Estimated by a model fitted to DFT

Formula, Functional, Work per unit area to separate the interface into two free surfaces [J m-2]
Nb3B4(001) grown on HfSi(001), ML-estimated r2SCAN+rVV10, 3.74
Pd(110) grown on V3Sn(110), ML-estimated r2SCAN+rVV10, 5.88